Rough figures, taken from calculations and perturbed at random

{"formula": "monoclinic HfO2", "sg": "P21/c", "case": "Sn_Hf-N_i pair", "xc": "approximate HSE06", "position of the -1/-3 level above the VBM [eV]": 3.36}